Machine-learning estimates for materials that may not exist (not calculations).

cubic scandium nickel aluminum nitride Sc3NiAl2N in Fd-3m, #227 was studied in ML-DFT-PBEsol, where its intrinsic resistivity at 300 K equals 74 uOhm cm.
Within ML-DFT-PBEsol, Sc8Ga15Si5Ni12 in P-3m1 is found to have an intrinsic resistivity at 300 K of 30 uOhm cm.
Within ML-DFT-r2SCAN, tetragonal MgAg3B2Rh5Au2 in P4/mmm, #123 is found to have an intrinsic resistivity at 300 K of 12 uOhm cm.
Within ML-DFT-r2SCAN, monoclinic silver platinum oxide Ag2Pt3O8 in C2/m, #12 is found to have an intrinsic resistivity at 300 K of 109 uOhm cm.
tetragonal strontium silver silicide SrAg2Si2 in I4/mmm, #139 was studied in ML-DFT-r2SCAN, where its intrinsic resistivity at 300 K equals 10 uOhm cm.
TcMn4Os5 in P4/nmm was studied in ML-DFT-r2SCAN, where its intrinsic resistivity at 300 K equals 22 uOhm cm.
cubic Fe2PdAl intermetallic in Fm-3m, #225 was studied in ML-DFT-PBEsol, where its intrinsic resistivity at 300 K equals 9 uOhm cm.
Ti2In2N in R-3m was studied in ML-DFT-r2SCAN, where its intrinsic resistivity at 300 K equals 32 uOhm cm.